The numbers that follow are not calculations or measurements: all are machine-learned estimates of what the specified method would give. Some random noise has been added.

Next is a single Cd atom replacing Ge with substitutional Sn on the Ge site as its nearest neighbour in SiGe, ordered as zinc blende (the real alloy is random), where surrogate HSE06 puts the binding energy (drop in energy from two distant neutral defects to one neutral pair) at about 0.23 eV.
Applied to Co at an interstitial site at the interface of amorphous In0.9P0.1O1.6 on Si(001) (remark: an idealized interface; a learned potential made the glass), surrogate r2SCAN gives the segregation energy per atom (most stable interface position minus a position inside the semiconductor) as -0.5 eV.
The surrogate HSE06 value of the binding energy (neutral pair relative to its separate neutral parts, positive if bound) for the C-on-Si substitution paired with Fe on the Si sublattice at nearest-neighbour distance in Si (Fd-3m) is about 0.79 eV.
The surrogate r2SCAN segregation energy (energy change on moving the dopant from inside the semiconductor to its most stable interface site) for Cl at an interstitial site where amorphous Ta0.9Nb0.1O2.5 meets Si(001) (remark: an idealized interface; a learned potential made the glass) is -3.1 eV.
Applied to a defect pair in germanium with an interstitial Cr atom next to Ca occupying one Ge site (remark: all defects neutral), surrogate HSE06 gives the binding energy as 2.1 eV.
Turning to the first-neighbour pair formed by the Nb_i defect and a single In atom replacing Si in SiGe (F-43m), the surrogate HSE06 neutral binding energy (referenced to the two isolated neutral defects, positive if pairing is favoured) amounts to about 1.17 eV.
Surrogate r2SCAN puts the relaxed separation work for a layer of W(110) on a substrate of B-type pentoxide-type Nb2O5(111) with a sheet density of 1.2e15 H atoms per cm² sandwiched between them (remark: not checked against measurements) at about 0.1 J/m2.
The value we adopt for the surrogate HSE06 neutral-state binding energy of a single H interstitial in the first coordination shell of Cu occupying one Si site in silicon is about 1.92 eV.
Result for the Ca(111)/bixbyite-type Sc2O3(110) interface after the addition of 12.5 atoms of Al per square nanometre (remark: this method failed a lab check: a work of adhesion's change between two substrates), surrogate r2SCAN+rVV10 level, relaxed work of adhesion: 1.5 J/m².
The work of separation obtained with surrogate r2SCAN for CuAu(101) deposited over F at 4.0 atoms per nm² on YOF(0001) (rhombohedral oxyfluoride structure) (remark: not checked against measurements) is 0.3 J/m2.
The trapping energy (energy released when the neutral cluster binds one more neutral interstitial) that surrogate HSE06 assigns to the defect in germanium made by adding Li at an interstitial site to a dopant-vacancy complex of composition B4V is 1.9 eV.
Property: impurity-modified work of separation; system: the AgMg(110)/TiSi-ended Mn5Si3-type Ti5Si3(10-11) interface after the addition of 1.00 ML of F (remark: this method has passed no lab check, and failed one on pairs that react); surrogate r2SCAN+rVV10 value: 1.1 J/m².
The entry for an interface holding 11.5 atoms of S per square nanometre between Cu(111) and Sr-ended cubic perovskite-type SrMoO3(001) (remark: this method has passed no lab check, and failed one on pairs that react) records the surrogate r2SCAN+rVV10 separation energy per unit area (after relaxation, impurity kept on the side that minimizes the energy) as 1.7 J/m².
Using surrogate r2SCAN, we find that the segregation energy (dopant energy at the best interface site minus that inside the semiconductor) for Se substituting for Si located at the Si(110)/In boundary (remark: an idealized interface) is -2.08 eV.
Surrogate r2SCAN puts the interfacial segregation energy (energy at the preferred interface site, taking the semiconductor interior as zero) for one Zr atom in an interstitial position at an interface site in the ScSi/SiGe(001) stack (remark: an idealized interface) at about -1.8 eV.
